Estimated by a model fitted to DFT

At the ML-predicted HSE06 level, a defect pair of F at an interstitial site and a native Si interstitial in 4H-SiC (#186) (remark: shallow levels aren't counted) shows a transition level above valence band (0/-1) of 2.73 eV.
At the ML-predicted HSE06 level, Mo on Zn's site next to interstitial Zn in wurtzite ZnO (P63mc) shows a binding energy (positive if they attract) (Mo_Zn(+3) + Zn_i(+2) → Mo_Zn–Zn_i(+5)) of -2.39 eV.
At the estimated HSE06 level, La on Zn's site next to interstitial Li in zinc-blende ZnS (F-43m) shows a binding energy (positive if they attract) (Fermi level at the conduction band's bottom) of 0.88 eV.
According to estimated HSE06, Be on Mg's site next to a vacancy of Mg in MgO (Fm-3m) (remark: shallow levels aren't counted) has a transition level above valence band (0/-1) of 0.87 eV.
According to estimated HSE06, a defect pair of Hf-site Cd and O-site S in monoclinic ordered Hf₀.₅Zr₀.₅O₂ (#7) (alloy with ordered site occupancy) (remark: shallow levels aren't counted) has a transition level above valence band (0/-2) of 2.56 eV.
At the surrogate HSE06 level, a defect pair of P-site Ga and In-site K in InP (remark: shallow levels aren't counted) shows a transition level below conduction band (0/-1) of 0.55 eV.
According to ML-estimated r2SCAN, diffusion of interstitial Sb in GaP (q=+1) has a migration barrier of 0.89 eV.
At the ML-predicted r2SCAN level, diffusion of interstitial Pd in AlAs (q=0) shows a migration barrier of 0.43 eV.
According to surrogate HSE06, Sc on Zn's site next to interstitial Na in zinc-blende ZnSe (F-43m) (remark: shallow levels aren't counted) has a transition level below conduction band (+2/+1) of 0 eV.
At the ML-HSE06 level, Ca on B's site next to interstitial Fe in cubic BAs (F-43m) shows a binding energy (positive if they attract) (Fermi level at the valence band's top) of 0.94 eV.
According to ML-HSE06, As on N's site next to a vacancy of N in wurtzite AlN (P63mc) has a binding energy (positive if they attract) (As_N(+1) + v_N(+2) → As_N–v_N(+3)) of 0.44 eV.
At the ML-predicted HSE06 level, a defect pair of Co at an interstitial site and Cu at an interstitial site in monoclinic HfO₂ (remark: shallow levels aren't counted) shows a transition level below conduction band (+1/0) of 0.99 eV.
At the estimated r2SCAN level, Nb migration by the interstitial mechanism in Y3Al5O12 (Ia-3d) (garnet, charge +3) shows a migration barrier of 1.44 eV.
At the surrogate HSE06 level, Hf on Si's site next to Te on N's site in β-Si3N4 (P63/m) shows a binding energy (positive if they attract) (Hf_Si(0) + Te_N(+2) → Hf_Si–Te_N(+2)) of 0.73 eV.
At the ML-predicted r2SCAN level, diffusion of interstitial As in hexagonal La₂O₃ (#164) (q=+5) shows a migration barrier of 2.07 eV.
According to surrogate HSE06, the Ta–vacancy pair moving on the Zn sublattice in ZnTe (q=+1) has a migration barrier of 1.64 eV.
At the ML-predicted HSE06 level, Y on Ga's site next to Y on Ga's site in wurtzite GaN (P63mc) shows a binding energy (positive if they attract) (between neutral defects) of -0.11 eV.
At the ML-predicted HSE06 level, a defect pair of Mo-site Ga and Mo-site Nb in 2H-MoS₂ (remark: shallow levels aren't counted) shows a transition level above valence band (0/-1) of 0.11 eV.
At the ML-predicted HSE06 level, a defect pair of As-site Te and Be at an interstitial site in GaAs shows a binding energy (positive if they attract) (Fermi level at the conduction band's bottom) of 0.27 eV.
According to surrogate r2SCAN, diffusion of interstitial F in bulk 2H-WS₂ (#194) (q=+1) has a migration barrier of 1.23 eV.
At the ML-predicted HSE06 level, a defect pair of Cu at an interstitial site and F at an interstitial site in zincblende Si₀.₅Ge₀.₅ (alloy with ordered site occupancy) shows a binding energy (positive if they attract) (Cu_i(+1) + F_i(+1) → Cu_i–F_i(+2)) of -0.06 eV.
According to estimated HSE06, a defect pair of O-site I and C at an interstitial site in ceria (CeO₂) (#225) has a binding energy (positive if they attract) (I_O(+3) + C_i(+4) → I_O–C_i(+7)) of -1.25 eV.
At the estimated HSE06 level, a defect pair of Ti-site Ta and vanadium at an interstitial site in tetragonal SrTiO₃ (remark: shallow levels aren't counted) shows a transition level above valence band (+2/+1) of 2.98 eV.
At the ML-HSE06 level, a defect pair of Zr-site Be and Zr-site Ca in monoclinic ZrO₂ shows a binding energy (positive if they attract) (Be_Zr(0) + Ca_Zr(0) → Be_Zr–Ca_Zr(0)) of 1.54 eV.